Calculated results with some random noise added

Crystal, Symmetry, Case, Theory, Remark, Result
monoclinic ZrO2, P21/c, Nb occupying one Zr site and one Cl atom in place of a host O atom side by side, approximate HSE06, -, thermodynamic +2/+1 level above the valence band 3.55 eV
ferroelectric orthorhombic HfO2, -, complex of a Ta atom occupying a Hf site and Y at a Hf site, approximate HSE06, -, energy of the 0/-1 transition above the valence band top 4.73 eV
wurtzite ZnO, P63mc, vacant zinc site beside indium substituting for zinc, approximate HSE06, -, +1/0 charge-state transition energy above the VBM 0.32 eV
HfSiO4, I41/amd, substitutional F on the O sublattice next to a vacancy on the Hf site, approximate HSE06, the host may rearrange around F_O–v_Hf(+2); a lower state of F_O–v_Hf(+2) may be missing; the host may rearrange around F_O–v_Hf(+1), "+2/+1 level, VBM-referenced 0.6 eV"
HfZrO4, Pc, "La in place of one Zr atom paired with a W_Hf substitution, an ordered alloy", approximate HSE06, -, +2/+1 ionization level above the VBM -0.13 eV
4H-silicon carbide, -, complex formed by a vanadium dopant on a silicon site and a gallium dopant on a silicon site, approximate DFT-HSE06, -, double acceptor level (-1/-2) above Ev 2.16 eV
bixbyite In2O3, -, C_O substitution, approximate HSE06, C_O(+6) may not be converged; the host may rearrange around C_O(+4), thermodynamic +6/+4 level above the valence band 1.12 eV
wurtzite AlN, P63mc, vacant Al site and one Ga atom in place of a host Al atom side by side, approximate HSE06, Ga_Al–v_Al can rearrange into a lower defect, 0/-1 charge-state transition energy above the VBM 1.67 eV
zinc-blende GaAs, -, Sn_Ga-V_As complex, approximate HSE06, Sn_Ga–v_As(-1) can rearrange into a lower defect; Sn_Ga–v_As can rearrange into a lower defect, position of the 0/-1 level above the VBM 0.76 eV
"zircon, ZrSiO4", -, Y atom occupying a Zr site beside N replacing an O atom, approximate HSE06, -, transition level for -1/-2 relative to the VBM 3.14 eV
α-Al2O3, R-3c, Ge_Al-V_O pair, approximate HSE06, Ge_Al–v_O can rearrange into a lower defect, (-1/-2) level measured from the valence band maximum 7.11 eV
germanium, -, complex of a S_Ge substitution and Si on the Ge site, approximate HSE06, -, position of the +2/+1 level above the VBM 0.24 eV
fluorite CaF2, -, interstitial F next to interstitial F, approximate HSE06, -, "0/-1 level, VBM-referenced 2.03 eV"
rock-salt MgO, -, Ga_Mg substitution next to an oxygen vacancy, approximate HSE06, -, +2/+1 thermodynamic level (from VBM) 2.66 eV
2H-WS2, P63/mmc, nearest-neighbour pair of the Cl-on-S substitution and Cl occupying one S site, approximate HSE06, -, location of ε(0/-1) above the valence band edge 1.75 eV
rhombohedral LaAlO3, -, H_i defect directly beside a vacancy on the Al sublattice, approximate HSE06, the host may rearrange around v_Al–H_i(+1); the host may rearrange around v_Al–H_i(0), +1/0 thermodynamic level (from VBM) 0.97 eV
β-Si3N4, -, nearest-neighbour pair of substitutional Hf on the Si site and Si occupying one N site, approximate HSE06, -, location of ε(+1/0) above the valence band edge 3.4 eV
diamond cubic Si, -, Sb_Si-Si_i pair, approximate HSE06, Sb_Si–Si_i(+1) is lower with its parts further apart, "+1/0 level, VBM-referenced 0.99 eV"
cubic BN, -, complex of a C_B substitution and an O_N substitution, approximate HSE06, -, E(+2/+1) − E_VBM 2.05 eV
rutile SnO2, -, Al on Sn's site next to In on Sn's site, approximate HSE06, -, ε(-1/-2) − E_V 1.44 eV
zinc-blende InP, F-43m, Zn atom occupying an In site beside C substituting for P, approximate HSE06, -, ε(-1/-2) referenced to the valence band edge 0.76 eV
α-GaN, -, complex of In occupying one Ga site and interstitial F at nearest-neighbour separation, approximate HSE06, In_Ga–F_i(+1) is lower with its parts further apart; In_Ga–F_i can rearrange into a lower defect; the host may rearrange around In_Ga–F_i(+1), "+1/-1 level, VBM-referenced 0.5 eV"
hexagonal La2O3, -, C on La's site, approximate HSE06, C_La can rearrange into a lower defect; the host may rearrange around C_La(+3), position of the +4/+3 level above the VBM -0.02 eV
bulk 2H-MoS2, -, Nb at a Mo site next to a H interstitial, approximate HSE06, at or just beyond a band edge in HSE06, E(0/-1) − E_VBM 0.8 eV
C-type Sc2O3, -, nearest-neighbour pair of substitutional Al on the Sc site and one N atom in place of a host O atom, approximate HSE06, Al_Sc–N_O(+5) can rearrange into a lower defect; the host may rearrange around Al_Sc–N_O(+5), +5/+4 ionization level above the VBM 0.48 eV
α-quartz SiO2, -, C on Si's site next to S on O's site, approximate HSE06, C_Si–S_O can rearrange into a lower defect, location of ε(+1/0) above the valence band edge 1.86 eV
β-Ga2O3, C2/m, Be on Ga's site next to a vacancy of O, approximate HSE06, -, ε(+1/-1) above the valence band maximum 3.68 eV
"SiGe, ordered as zinc blende (the real alloy is random)", -, one B atom in place of a host Si atom as a nearest neighbour of a vacancy left by a missing Si atom, approximate HSE06, B_Si–v_Si(-3) can rearrange into a lower defect; B_Si–v_Si can rearrange into a lower defect, "-2/-3 level, VBM-referenced 1.26 eV"